# Learned estimates of DFT results (not calculations)

## triclinic K₈Sr₄Co₃PbBr₂₄ in P-1, neutral missing Br atom (v_Br), Br-rich conditions
ML-r2SCAN+rVV10 results
formation energy: 1.53 eV

## melt-quenched amorphous S₃₄Sb₄₄Te₂₂
ML-r2SCAN+rVV10 results
remark: a learned potential made the glass
Young's modulus: 20.5 GPa

## monoclinic C₁₂H₂₆O₂(10-1) surface in P2₁/c
ML-r2SCAN+rVV10 results
ionization potential: 5.61 eV

## rhombohedral Pr₄N₃(0001) surface in R-3m
ML-r2SCAN meta-GGA results
surface energy: 0.75 J/m²

## melt-quenched amorphous Si₀.₈₆W₀.₁₄O₂.₁₄
ML-r2SCAN meta-GGA results
remark: a learned potential made the glass
static dielectric constant: 4.45

## YNbAl4N2O7 in Fdd2
ML-HSE06 hybrid DFT results
electronic permittivity: 3.87

## melt-quenched amorphous La₀.₃₉Si₀.₂₅W₀.₂₁Sr₀.₁₅O₁.₈₆₅
ML-r2SCAN meta-GGA results
remark: a learned potential made the glass
static dielectric constant: 14.2

## monoclinic Sm₄TaN₅ in C2/m, neutral missing N atom (v_N), N-rich conditions
ML-r2SCAN meta-GGA results
formation energy: 3.75 eV

## LaMgAl3 in I-4m2, (112) surface
ML-r2SCAN meta-GGA results
surface energy: 0.93 J/m²

## Nb4SnP2N in P-6m2
ML-r2SCAN meta-GGA results
shear modulus: 81 GPa

## monoclinic Ba₃FeZn₂ in C2/m
ML-r2SCAN meta-GGA results
bulk modulus: 15.6 GPa

## monoclinic C₁₂H₄Ge₂Br₂Cl₄ in C2/c
ML-r2SCAN+rVV10 results
mean electron effective mass: 2.71 electron masses

## tetragonal WPd₁₂Sn₃ in P4/mmm
ML-r2SCAN meta-GGA results
formation energy: -0.35 eV per atom

## orthorhombic SrCa₂Sn in Cmcm
ML-r2SCAN meta-GGA results
plasma frequency: 1.16 eV

## trigonal TiSe₂(0001)/cubic BaS(100) Schottky contact
ML-r2SCAN+rVV10 with HSE06 band edges results
remark: this method failed a lab check
electron barrier: 2.56 eV

## crystalline Mo₃TiC₄ electrode on a-ZrO₂, with 2 O/nm² at the interface
ML-r2SCAN meta-GGA results
remark: a learned potential made the glass
unrelaxed work of separation: 3.30 J/m²

## monoclinic K₃Sc₂UTe₆ in C2/m
ML-r2SCAN meta-GGA results
mean lattice thermal conductivity with one isotope of each element at 300 K by the Boltzmann equation in r2SCAN: 1.99 W/(m K)

## monoclinic BIn₃O₆ in P2₁/c
ML-r2SCAN meta-GGA results
formation energy: -1.98 eV per atom

## tetragonal FePdC₂ in P4/nmm
ML-r2SCAN, quasi-harmonic to first order results
mean linear thermal expansion at 300 K by r2SCAN: 8.4 10⁻⁶/K

## a-Nd₀.₇Ge₀.₃O₁.₆₅/GaN interface
ML-r2SCAN with hybrid band edges results
remark: a learned potential made the glass; this method failed a lab check; 4f levels left out
electron barrier: 1.55 eV

## rhombohedral CoZrO₃ in R-3, neutral missing Co atom (v_Co), Co-rich conditions
ML-r2SCAN+U results
formation energy: 3.95 eV

## tetragonal Ba₂Zr₃Ru₇Pt₂Al₅ in P4mm
ML-r2SCAN meta-GGA results
formation energy: -0.71 eV per atom

## Sr3GaSb3 in P21/m, (001) surface, from the bulk band edges
ML-r2SCAN+rVV10 results
ionization potential: 3.31 eV

## orthorhombic AgB₃O₅(010) surface in Pna2₁
ML-r2SCAN meta-GGA results
ionization potential: 6.59 eV

## tetragonal Li₂BaPbO₄ in I-42m
ML-r2SCAN meta-GGA results
hole mass: 2.57 m_e

## tetragonal Sc₁₂Ti₅N₁₈ in P4/mmm
ML-r2SCAN meta-GGA results
predicted band gap: 0.00 eV

## BaMg10Sc2 in Fmmm, (100) surface
ML-r2SCAN meta-GGA results
work function: 3.34 eV

## melt-quenched amorphous Si₀.₈₇Lu₀.₁₃O₁.₉₃₅
ML-r2SCAN+rVV10 results
remark: a learned potential made the glass
Young's modulus: 68 GPa

## orthorhombic Ba₃Al₂Sb₄ in Cmm2
ML-r2SCAN+rVV10 results
predicted band gap: 0.58 eV

## Ca3Te2Se in P63/mmc
ML-r2SCAN+rVV10 results
formation energy: -2.04 eV per atom

## Tl2ZnIn5Te4P5 in Cmcm
ML-r2SCAN+rVV10 results
hole mass: 0.52 m_e

## monoclinic BaZr₄O₉ in C2/m
ML-HSE06 hybrid DFT results
predicted band gap: 5.33 eV